Machine-learning estimates, not calculations

formula, method, remark, work of separation [J/m²]
Nb3Te(111)/cubic ZnS(111)A junction, ML-predicted r²SCAN+rVV10, this method failed a lab check: work of separation, 2.3
Pd(001) on YAlO3(100) (orthorhombic perovskite structure), ML-predicted r²SCAN+rVV10, this method failed a lab check: a work of adhesion's change between two substrates, 1.5
CaO(100)/MgTe(11-20) junction, ML-predicted r²SCAN+rVV10, -, 0.5